Estimated by a model fitted to DFT

| crystal | theory | remark | result |
|---|---|---|---|
| AgMg(110) coating on Al-terminated aluminium diboride-type AlB<sub>2</sub>(0001) | ML-estimated r2SCAN+rVV10 | this method has passed no lab check, and failed one on pairs that react | ideal work of separation (W<sub>sep</sub>) 1.9 J/m^2 |
| hexagonal Zr<sub>5</sub>Si<sub>3</sub>(10-10) deposited on tetragonal SnO<sub>2</sub>(100) | ML-estimated r2SCAN+rVV10 | this method failed a lab check: work of separation | separation work 5.1 J/m^2 |
| orthorhombic HfSi(001) deposited on body-centered tetragonal In(001) | ML-estimated r2SCAN+rVV10 | - | separation work 1.8 J/m^2 |
| P63/mmc Pr(0001) on I4/mcm Ta5Si3(110) | ML-estimated r2SCAN+rVV10 | - | separation work 3.1 J/m^2 |
| hexagonal Nb<sub>3</sub>S<sub>4</sub>(10-10) deposited on rhombohedral Ni<sub>3</sub>S<sub>2</sub>(01-12) | ML-estimated r2SCAN+rVV10 | - | separation work 2.2 J/m^2 |
| triclinic Ca<sub>2</sub>V<sub>2</sub>O<sub>7</sub>(100) deposited on rhombohedral MgPdF<sub>6</sub>(01-12) | ML-estimated r2SCAN+rVV10 | - | separation work 0.7 J/m^2 |
| tetragonal WB(112) deposited on cubic TaN(100) | ML-estimated r2SCAN+rVV10 | - | separation work 3.6 J/m^2 |
| chalcopyrite MgGeAs<sub>2</sub>(100) deposited on rhombohedral Ca<sub>2</sub>Pt<sub>3</sub>O<sub>8</sub>(0001) | ML-estimated r2SCAN+rVV10 | - | separation work 1.2 J/m^2 |
| bcc Li(100) deposited on orthorhombic IrGe(101) | ML-estimated r2SCAN+rVV10 | - | separation work 2.6 J/m^2 |
| hexagonal TaB<sub>2</sub>(10-11) deposited on trigonal SnS<sub>2</sub>(0001) | ML-estimated r2SCAN+rVV10 | this method failed a lab check: work of separation | separation work 0.7 J/m^2 |
| zircon-type CaCrO<sub>4</sub>(110) deposited on cubic HfO<sub>2</sub>(111) | ML-estimated r2SCAN+rVV10 | - | separation work 0.9 J/m^2 |
| TaN(10-11) (P-62m) deposited on bcc K(100) | ML-estimated r2SCAN+rVV10 | - | separation work 0.9 J/m^2 |
| Pt<sub>3</sub>Sn(111) coating on Si-terminated A15-type V<sub>3</sub>Si(111) | ML-estimated r2SCAN+rVV10 | this method has passed no lab check, and failed one on pairs that react | ideal work of separation (W<sub>sep</sub>) 3.7 J/m^2 |
| Fm-3m LaH2(111) on P6/mmm ScB2(11-20) | ML-estimated r2SCAN+rVV10 | - | separation work 2 J/m^2 |
| cobalt aluminide (111)/cesium hexachloroplatinate (111) interface | ML-estimated r2SCAN+rVV10 | this method failed a lab check: work of separation | separation work 1.1 J/m^2 |
| orthorhombic CaTi<sub>2</sub>O<sub>4</sub>(001) deposited on orthorhombic GdAlO<sub>3</sub>(001) | ML-estimated r2SCAN+rVV10 | this method failed a lab check: work of separation | separation work 1.9 J/m^2 |
| α-Pt<sub>2</sub>Si(101) deposited on hexagonal Hf<sub>5</sub>Si<sub>3</sub>(0001) | ML-estimated r2SCAN+rVV10 | - | separation work 3.9 J/m^2 |
| P4/nmm Ba2OTe(001) on I41/a CaWO4(001) | ML-estimated r2SCAN+rVV10 | - | separation work 0.6 J/m^2 |
| B2 ErMg(111) deposited on orthorhombic YAlO<sub>3</sub>(110) | ML-estimated r2SCAN+rVV10 | this method failed a lab check: work of separation | separation work 2.2 J/m^2 |
| Pnma BiCuS2(100) on R-3m KLaO2(10-14) | ML-estimated r2SCAN+rVV10 | - | separation work 0.7 J/m^2 |
| P63/mmc V2AlC(0001) on Fm-3m Pb(110) | ML-estimated r2SCAN+rVV10 | - | separation work 2.6 J/m^2 |
| hexagonal Mg(10-11) deposited on zinc-blende BeTe(110) | ML-estimated r2SCAN+rVV10 | this method failed a lab check: work of separation | separation work 0.7 J/m^2 |
| fcc Ag(100) deposited on L21 Co<sub>2</sub>MnAl(100) | ML-estimated r2SCAN+rVV10 | - | separation work 3.2 J/m^2 |
| orthorhombic LaOS(111) deposited on orthorhombic PbBr<sub>2</sub>(001) | ML-estimated r2SCAN+rVV10 | - | separation work 0.5 J/m^2 |